# Approximate values from a learned model for known or invented materials (not first-principles results)

CdZn₄Se₅ in R3m, zinc diffusing interstitially, ion charge: 2, path: the easiest | ML-HSE06 on a learned potential's paths | migration energy 0.7 eV